crystal & symmetry & case & theory & remark & charge-state transition level (1+/0) referenced to the VBM [eV] \\
\hline
MgZnO2 & R-3m & N on O's site & ML-r2SCAN with HSE06 band edges & further charges may be stable & 1.12 \\
C$_6$H$_{19}$N$_4$O$_7$P & P2$_1$ & $\mathrm{Al_{C}}$ & ML-r2SCAN with HSE06 band edges & further charges may be stable & 2.19 \\
GaBO$_3$ & R$\bar{3}$c & $\mathrm{Be_{B}}$ & ML-HSE06 hybrid DFT & further charges may be stable & 0.59 \\
LiVOsGe & F-43m & As on Li's site & ML-HSE06 hybrid DFT & further charges may be stable & 0.86 \\
CeCaO$_2$Te & I4mm & $\mathrm{N_{O}}$ & ML-r2SCAN with HSE06 band edges & further charges may be stable & 0.14 \\
SbPS$_4$ & P$\bar{1}$ & $\mathrm{C_{Sb}}$ & ML-r2SCAN+rVV10 with HSE06 band edges & further charges may be stable & 0.81 \\
Zn$_4$O$_9$As$_2$ & P2$_1$/c & $\mathrm{H_{i}}$ & ML-HSE06 hybrid DFT & further charges may be stable & 3.76 \\
neodymium tantalum oxide (NdTa$_3$O$_9$) & P2$_1$/m & $\mathrm{O_{i}}$ & ML-HSE06 hybrid DFT & further charges may be stable; 4f levels left out & 1.24 \\
alpha-AlKH$_4$ & - & $\mathrm{V_{H}}$ & ML-HSE06 hybrid DFT & further charges may be stable & 3.99 \\
Y$_3$ONSe$_2$ & C2/m & $\mathrm{V_{Y}}$ & ML-HSE06 hybrid DFT & further charges may be stable & 1.13 \\
SrYAgSe3 & Cmcm & Y on Sr's site & ML-HSE06 hybrid DFT & further charges may be stable & 2.07 \\
C5H12N2O & P21/c & O vacancy & ML-DD-RSH-CAM & further charges may be stable & 3.24 \\